Surrogate-model predictions

surrogate HSE06 predicts that an As–Ca defect pair (As$_{O}$–Ca$_{Hf}$) in m-HfO$_2$ (remark: shallow levels aren't counted) has a (3+/1+) transition level above the valence band of 2.18 eV.
ML-predicted HSE06 predicts that an In–Pd defect pair (In$_{C}$–Pd$_{C}$) in 4H-SiC (space group P6$_3$mc, hexagonal) (remark: shallow levels aren't counted) has a (0/1−) acceptor level above the valence band of 1.95 eV.